The (101) surface of Cd5TeSe4 in I-4 (from the bulk band edges) was studied in ML-HSE06, where its E_vac − E_VBM equals 6.18 eV.
a crystalline Ba3TaC4 gate on a-HfO2, interfacial oxygen 7 nm⁻² was studied in ML-r²SCAN (remark: a learned potential made the glass), where its W_sep (unrelaxed) equals 2.58 J m-2.
Li2HgBr4 in Fd-3m, no. 227 was studied in ML-r2SCAN+rVV10, where its CBM effective mass equals 0.32 mₑ.
Within ML-r2SCAN+rVV10, hexagonal YCu5(0001)/tetragonal Cu2S(102) (remark: this method failed a lab check) is found to have an interface separation energy of 2.17 J m-2.
Within ML-HSE06, non-crystalline Si0.55Al0.45O1.34N0.29 (remark: a learned potential made the glass) is found to have an estimated E_gap (incl. tail states) of 4.73 eV.
Cu(111) deposited on ZrSi(210) was studied in ML-r2SCAN+rVV10 (remark: this method failed a lab check), where its work of interfacial separation per unit area equals 2.94 J m-2.
an amorphous SiO2/HfO2 stack with an oxide layer whose cations are 50% magnesium and 50% yttrium was studied in ML-r²SCAN (remark: a learned potential made the glass; this method failed a lab check; the HfO2 is largely crystalline), where its shift in threshold voltage equals -0.371 V.
Within an ML model of a dielectric-dependent hybrid+SOC, La0.5Bi0.5Al0.25Sc0.75O3/LaGaO3 on LaAlO3(001) (remark: this method failed a lab check) is found to have a conduction band step from La0.5Bi0.5Al0.25Sc0.75O3 to LaGaO3 of 0.97 eV.
The (121) surface plane of magnesium silicon arsenide (MgSiAs2) in Pbca, no. 61 (from the bulk band edges) was studied in ML-r2SCAN+rVV10, where its E_vac − E_VBM equals 5.32 eV.
Within ML-r²SCAN, ScNi on 4H-SiC(000-1) is found to have an interfacial energy γ of 1.08 J m-2.
VTiCl4 in C2/m, no. 12 was studied in ML-HSE06, where its estimated band-gap energy equals 2.26 eV.
Within ML-r²SCAN, an isolated Mg solute atom in calcium metal (Ca) in P6/mmm, no. 191 is found to have an enthalpy of solution from the pure element of 0.10 eV.
Within an ML model of a dielectric-dependent hybrid+SOC, the junction between β-Ga0.75Al1.25O3 and β-Ga1.25Al0.75O3 grown on β-Al1.25In0.5Ga0.25O3(010) (remark: this method failed a lab check) is found to have a valence band step from β-Al0.75Ga1.25O3 to β-Al1.25Ga0.75O3 of -0.10 eV.
Within ML-r2SCAN+rVV10, Pm-3n Nb3Pt(100) on R-3m Sb2Te3(0001) (remark: this method failed a lab check) is found to have an interface separation energy of 2.31 J m-2.
Within ML-r²SCAN, Nb2In2Co7Au in R3m, no. 160 is found to have a free-carrier plasma frequency of 2.31 eV.
Within an ML model of the study of a defect (r2SCAN, against HSE06's band edges), a Mg_Al center in B1 aluminium nitride (remark: further charges may be stable) is found to have a defect formation energy at mid-gap under the most favorable growth conditions of -1.05 eV.
Within ML-r²SCAN, NbMn2Ni4Sb4 in P4/mmm, no. 123 is found to have a bulk modulus of 103 GPa.
non-crystalline Y2O3-Al2O3-SiO2 (molar ratio 42.7:28.2:29.1) was studied in an ML model of a learned potential, where its density ρ equals 4.08 g cm⁻³.
single-layer PdS2 supported on Zr(10-10) was studied in ML-r2SCAN+rVV10 with HSE06 band edges (remark: this method failed a lab check), where its n-type barrier height equals 1.39 eV.
Within ML-r²SCAN, La4CoCd in F-43m, no. 216 is found to have a free-carrier plasma frequency of 1.56 eV.
CsAgTcBr6 in P-31c, no. 163 was studied in ML-r2SCAN+rVV10, where its CBM effective mass equals 11.8 mₑ.
Within ML-r2SCAN+rVV10 with HSE06 band edges, a film of α-SrBr2(001) on rhombohedral Sb2Te3(0001) is found to have a valence band step from Sb2Te3 to SrBr2 of -2.13 eV.
K2Sn2Si2O7 in P-3m1, no. 164 was studied in ML-r²SCAN, where its total (electronic + ionic) dielectric constant equals 8.7.
A dilute Mo solute in Zr in Fm-3m was studied in ML-r²SCAN, where its enthalpy of solution from the pure element equals 1.02 eV.